Within ML-r2SCAN, PrZrSi2 (#26) is found to have a ρλ along the most favorable axis of 14.6 ×10⁻¹⁶ Ω m².